Within ML-r2SCAN+rVV10, non-crystalline Hf$_{0.53}$Sr$_{0.31}$Bi$_{0.16}$O$_{1.61}$ (remark: a learned potential made the glass) is found to have an E$_{form}$ of -3.25 eV per atom.